formula & space group & functional & result \\
\hline
Au3 Ga4 Ge1 Sr2 & P$\bar{4}$m2 & ML-r2SCAN & imaginary dielectric function ε$_2$ (interband only) at 3 eV 10.1 \\
Sc3MnAl2 & P4/mmm & ML-r2SCAN & highest spin moment in any atom-centred sphere 3.79 μB \\
SrCa3Si4O12 & Pm & ML-r2SCAN & maximum IR mode intensity 1623 km/mol \\
ScTaO$_4$ (110)/LiCuF$_3$ (110) (Pm$\bar{3}$m) interface & - & ML-r2SCAN+rVV10 with HSE06 band edges & conduction-band offset (ScTaO$_4$ minus LiCuF$_3$) 2.08 eV \\
Ba3 O6 Ru1 & P2$_1$/c & ML-r2SCAN & pressure derivative of the band gap -4 meV/GPa \\
Au6 F12 Mg3 Na1 & P6/mmm & ML-r2SCAN & lowest plasmon energy 1.7 eV \\
Cl3 I2 K5 & Pmn2$_1$ & ML-r2SCAN & r2SCAN band gap without spin-orbit coupling 4.61 eV \\
In1 Mg3 Pd1 & C2/m & ML-r2SCAN & ρλ 16.3 ×10⁻¹⁶ Ω m² \\
ScCaNb3 & Cmcm & ML-r2SCAN & smallest intraband plasma frequency 2.39 eV \\
Cu4 P2 Sr1 & Cmmm & ML-r2SCAN & cohesive energy 3.90 eV/atom \\
Ir1 Pa1 Sr2 Zn6 & R$\bar{3}$m & ML-r2SCAN & bulk modulus under hydrostatic loading 64 GPa \\
Ti8 V5 & C2/m & ML-r2SCAN & magnetic moment 0.001 μB/atom \\